Machine-learning estimates, not calculations

compound & space group & case & method & remark & result \\
\hline
4H-SiC & - & As on Si's site next to Au on Si's site & ML-estimated HSE06 & - & binding energy with pair and constituents neutral 2.82 eV \\
2H-MoS2 & P63/mmc & substitutional P on the S site adjacent to Hf at a site normally held by Mo & surrogate HSE06 & shallow levels aren't counted & -2/-3 ionization level above the VBM 1.23 eV \\
ZrO2 & - & C interstitial [+2], tetragonal & estimated r2SCAN & - & rate-limiting migration barrier 1.21 eV \\
cubic Sc2O3 & Ia-3 & nearest-neighbor pair of interstitial H and interstitial C & ML-estimated HSE06 & - & energy gain upon C_i(0) + H_i(-1) → C_i–H_i(-1) 1.5 eV \\
Cu2O & Pn-3m & interstitially diffusing Mn in charge state +2, cuprite & estimated HSE06 & - & kinetic barrier to long-range diffusion 0.28 eV \\
TiO2 & P42/mnm & F(O) diffusing via V(O) in the +1 charge state, rutile & surrogate r2SCAN & - & diffusion barrier 1.8 eV \\
diamond (C) & - & B substituting for C next to Ga substituting for C & estimated HSE06 & - & binding energy (positive if they attract) (B_C(-1) + Ga_C(+1) → B_C–Ga_C(0)) 2.36 eV \\
Hf0.5Zr0.5O2 in hafnia's polar orthorhombic form, with Hf and Zr in alternate (001) planes & - & Na_Hf substitution next to Ti on the Hf site & estimated HSE06 & shallow levels aren't counted & transition level above valence band (-3/-4) 4.4 eV \\
In2O3 & - & Mo_int, q = +2, bixbyite & estimated r2SCAN & - & migration barrier 1.53 eV \\
α-quartz SiO2 & P3221 & P on Si's site next to S on O's site & estimated HSE06 & - & fixed-charge binding energy (q = -1) 1.2 eV \\
monoclinic HfO2 & - & vacancy on the O sublattice in the first coordination shell of the B-on-Hf substitution & ML-HSE06 & shallow levels aren't counted & -2/-3 level, VBM-referenced 5.31 eV \\
wurtzite AlN & - & 1NN complex of Hf at a site normally held by Al with the P_Al substitutional defect & ML-predicted HSE06 & - & binding energy (positive if they attract) (Hf_Al(+1) + P_Al(+2) → Hf_Al–P_Al(+3)) -0.93 eV \\
zinc-blende GaP & - & Si_Ga substitution beside Sc in place of one Ga atom & ML-HSE06 & - & binding energy evaluated at the conduction band's bottom 0.05 eV \\
diamond cubic Si & - & Na on Si's site next to interstitial H & surrogate HSE06 & - & complex binding energy for total charge +1 1.23 eV \\
GeO2 & - & Se(O) diffusing via V(O) with charge +2, rutile & surrogate r2SCAN & - & migration energy 3.08 eV \\
α-Al2O3 & - & nearest-neighbor pair of a Cu_i interstitial and a W atom occupying an Al site & estimated HSE06 & shallow levels aren't counted & transition level below conduction band (+4/+3) 6.03 eV \\